# Surrogate-model predictions for materials that may not exist (not calculations)

K₂Ba₃F₈ (potassium barium fluoride) (C2/m); ML-r2SCAN+rVV10; predicted electronic band gap: 6.58 eV